# ML estimates for known or invented materials (not simulated directly)

1. ScCr2Zn (space group Pmma, No. 51): ML-r2SCAN reflectance (dip in reflectance) 47.5 %
2. BaCaCu2Ge2 (space group P-3m1, No. 164): ML-r2SCAN reflectance (dip in reflectance) 37.7 %
3. Y2MgBe4Cu3Ag (space group I4/mmm, No. 139): ML-r2SCAN reflectance (dip in reflectance) 39.8 %
4. Tb3CuY3Si2 (space group Pm-3n, No. 223): ML-r2SCAN reflectance (dip in reflectance) 40.2 %
5. Ba3Al2Si4 (space group C2/m, No. 12): ML-r2SCAN reflectance (dip in reflectance) 39.0 %
6. Dy6BiAs2S3 (space group C2/m, No. 12): ML-r2SCAN reflectance (dip in reflectance) 19.3 %
7. BaYSi (space group P-3m1, No. 164): ML-r2SCAN+rVV10 reflectance (dip in reflectance) 34.9 %
8. Zr2NbCa (space group P4/mmm, No. 123): ML-r2SCAN reflectance (dip in reflectance) 47.4 %
9. LaPd2ZnGa2 (space group Pmmm, No. 47): ML-r2SCAN reflectance (dip in reflectance) 44.2 %
10. Y2Cu4AlAg3 (space group Cm): ML-r2SCAN reflectance (dip in reflectance) 44.0 %
11. Ca2Ag4ZnGe3 (space group P-4m2): ML-r2SCAN reflectance (dip in reflectance) 36.6 %
12. LiY2Ho4Ir6Pt (space group Pm): ML-r2SCAN reflectance (dip in reflectance) 46.5 %